# Values estimated by a neural network for materials that may not exist (not simulated directly)

ML-r²SCAN+rVV10 gives Sr₄As₃ (Pbam) a bulk elastic modulus of 40.6 GPa.
an ML model of a learned potential predicts that amorphous Ga₁₀Sb₁₂Se₅₅Te₂₃ has a specific mass of 5.05 g/cm3.
an ML model of a dielectric-dependent hybrid + spin-orbit coupling gives the LaScO₃/NaNbO₃ interface grown on PrScO₃(001) (remark: this method failed a lab check) a CBM of the second layer relative to the first layer of -2.92 eV.
ML-PBEsol gives Pt₅GaSn (P4/mmm) an electrical resistivity at 300 K of 20.1 μΩ-cm.
ML-r²SCAN+rVV10 gives rhombohedral InSe (0001)/hexagonal CdSe (0001)A (remark: this method failed a lab check) an ideal work of separation (W_sep) of 0.27 J m⁻².
ML-r²SCAN gives a film of crystalline TaMnC₂ on amorphous Al₂O₃ (remark: a learned potential made the glass) a rigid work of separation of 1.21 J m⁻².
ML-r²SCAN+rVV10 predicts that amorphous 55.6BaO–33.3TiO₂–11.1Y₂O₃ (mol%) (remark: a learned potential made the glass) has a formation energy E_f of -3.38 eV atom⁻¹.
ML-r²SCAN+rVV10 predicts that Na₂Pb₃NpS₆ (I4₁/acd) has a ΔEf of -1.18 eV atom⁻¹.
ML-r²SCAN with HSE06 band edges gives 3C-SiC (110) covered by MgRh (remark: this method failed a lab check) a Schottky barrier height for electrons of 0.74 eV.
ML-r²SCAN+rVV10 predicts that the corundum-type In₂O₃ (0001)/Mg (0001) interface (remark: this method failed a lab check) has a separation work of 2.16 J m⁻².
ML-r²SCAN+rVV10 gives C₂₄H₃₂N₁₀NiO₁₀ (P1̄) a mh* of 14.1 m_0.
ML-r²SCAN predicts that Pt₅Ga₃ (Cmmm) has an electrical resistivity at 300 K of 27.5 μΩ-cm.
ML-r²SCAN+rVV10 predicts that a NbS₂ contact to single-layer h-BN has an unrelaxed W_sep of 0.29 J m⁻².
ML-r²SCAN gives La₂Hf₂O₇ (P2₁/c) a ΔEf of -3.76 eV atom⁻¹.
ML-r²SCAN gives the (001) surface of CsRbPCl3O7 (P1) an ionization potential of 6.60 eV.
ML-r²SCAN on a learned potential's paths gives oxygen vacancy diffusion in In₃GeO₆ (Cmc2₁) (path: the easiest) a migration energy ΔEm of 1.13 eV.